# ML estimates for known or invented materials

UPbBa2O6 (No. 225) was studied in ML-HSE06, where its electronic permittivity equals 4.53.
Within ML-HSE06, RaMnF6 (R-3m) is found to have an electronic permittivity of 2.57.
Lu3Sc2Ga3O12 (Ia-3d) was studied in ML-r2SCANh, where its electronic permittivity equals 3.77.
C16H14N2O (P-1) was studied in ML-HSE06, where its electronic permittivity equals 3.04.
Within ML-HSE06, beta-sodium thiophosphate is found to have an electronic permittivity of 3.84.
Ca2BrClF2 (P4mm) was studied in ML-HSE06, where its electronic permittivity equals 2.96.
AcPaMo2O8 (I-4) was studied in ML-HSE06, where its electronic permittivity equals 5.24.
AlGeBO5 (No. 58) was studied in ML-r²SCAN, where its electronic permittivity by r2SCAN equals 3.07.
RuAg9Al2F19 (No. 156) was studied in ML-HSE06, where its electronic permittivity equals 2.87.
Within ML-HSE06, SnGa3S4 (No. 186) is found to have an electronic permittivity of 6.32.
Within ML-HSE06, InScNa2O4 (No. 10) is found to have an electronic permittivity of 3.40.
AlBiS3 (No. 62) was studied in ML-r²SCAN, where its electronic permittivity equals 7.89.
NpPO4F2 (No. 59) was studied in ML-r2SCAN and r2SCAN+rVV10, where its electronic permittivity equals 3.00.
Gd2ICl5 (No. 38) was studied in ML-r²SCAN, where its electronic permittivity by r2SCAN equals 3.62.
Cd2Rb3CsGe2Te2S6 (No. 2) was studied in ML-HSE06, on the structure from r2SCAN, where its electronic permittivity in HSE06 equals 4.08.
Al2Ge2O7 (No. 15) was studied in ML-HSE06, where its electronic permittivity equals 2.90.